S0.45Sb0.42Si0.13 glass; an ML model of a learned potential; mass density ρm: 3.84 g/cm^3
S0.35Ge0.34Al0.19Sb0.06Te0.06 glass; an ML model of a learned potential; mass density ρm: 3.69 g/cm^3
S0.41As0.33Se0.26 glass; an ML model of a learned potential; mass density ρm: 3.39 g/cm^3
aluminum silicon lanthanum oxynitride glass (Al0.51Si0.34La0.15O0.96N0.473); an ML model of a learned potential; mass density ρm: 3.59 g/cm^3
Te0.46Ge0.24Sb0.18Ga0.12 glass; an ML model of a learned potential; mass density ρm: 5.52 g/cm^3
Al0.59Ge0.27La0.14O1.64 glass; an ML model of a learned potential; mass density ρm: 3.77 g/cm^3
glassy Si-Sc-O-N (cation ratio Si:Sc = 90:10, N/(N+O) = 0.22); an ML model of a learned potential; mass density ρm: 2.55 g/cm^3
amorphous As30Ge22S37Te11; an ML model of a learned potential; mass density ρm: 3.76 g/cm^3
amorphous Si73Pa22Ti5 oxynitride with 28% N; an ML model of a learned potential; mass density ρm: 3.44 g/cm^3
amorphous As24Ge22Ga13Te31S10; an ML model of a learned potential; mass density ρm: 4.91 g/cm^3
Te0.6Ge0.31Si0.09 glass; an ML model of a learned potential; mass density ρm: 5.04 g/cm^3
amorphous Sb43Se35Te22; an ML model of a learned potential; mass density ρm: 5.54 g/cm^3